| crystal | symmetry | case | functional | valence band maximum below the vacuum level [eV] |
|---|---|---|---|---|
| SrTi(YS3)2 | R-3 | (0001) surface, from the bulk band edges | ML-DFT-HSE06 | 4.39 |
| GaSi2C4P (102) | I-42m | from the bulk band edges | ML-DFT-HSE06 | 6.29 |